Rough figures, taken from calculations and perturbed at random.

The value we adopt for the approximate hybrid DFT (HSE06) energy of segregation to the interface from within Al<sub>0.25</sub>Ga<sub>0.75</sub>As of the Te-on-As substitutional defect at the interface of Al<sub>0.25</sub>Ga<sub>0.75</sub>As on (001)-oriented GaAs (1.56×10¹⁴ cm⁻²) is about -0.05 eV.
Turning to the P-segregated Σ5(210) boundary in Ir (interstitial position 1), the approximate r²SCAN (Ansatz, on a learned potential's structure, mesh ang: 32) average segregation energy per defect amounts to -2.66 eV.
With exchange and correlation described by approximate r²SCAN with HSE06 band edges, the p-type barrier height for Lu3W on amorphous Al2O3 (remark: a learned potential made the glass; doubtful) is 5.38 eV.
With the approximate hybrid DFT (HSE06) functional, the segregation energy from bulk Si for Li as an interstitial at the interface of GaP on Si(001) (1.69×10¹⁴ per cm²) works out to about 0.0 eV.
If you need the E<sub>bind</sub> (positive means attraction) for (F<sub>O</sub>–Sn<sub>Hf</sub>)<sup>•</sup> formed from F<sub>O</sub><sup>•</sup> + Sn<sub>Hf</sub><sup>×</sup> for F on O's site next to Sn on Hf's site in monoclinic HfO2 (P21/c), approximate PBE0 gives 0.14 eV.
The entry for the Si–vacancy pair moving on the Ru sublattice in Ru (P6<sub>3</sub>/mmc, #194, hcp) records the approximate DFT (r2SCAN) barrier to long-range migration in three dimensions as 2.0 eV.
With the approximate hybrid DFT (HSE06) functional, the E<sub>bind</sub> (positive means attraction) for neutral defects for Cu<sub>Zn</sub>-F<sub>O</sub> in zincite (ZnO) works out to about 0.68 eV.
Note that the approximate hybrid DFT (HSE06) E<sub>bind</sub> (positive means attraction) for neutral defects for Au<sub>Si</sub>-H<sub>i</sub> in Si-I is about 1.71 eV.
For the vanadium–vacancy pair moving on the Nb sublattice in Nb (Im-3m, #229, bcc), the solute-vacancy binding energy (positive = attractive) expected from approximate DFT (r2SCAN) is 0.17 eV.
Within the approximate hybrid DFT (HSE06) approximation, the segregation energy from bulk Ge for Te incorporated on Ge or Si sites at the boundary between the Ge layer and the underlying Si(110) (1.59×10¹⁴ cm⁻²) takes the value about 0.02 eV.
With approximate DFT (r2SCAN), the upper limit of the migration energy for three-dimensional diffusion for diffusion of interstitial Br in Ga<sub>2</sub>O<sub>3</sub> (C2/m, #12, β-phase, q = +1) is 2.16 eV.
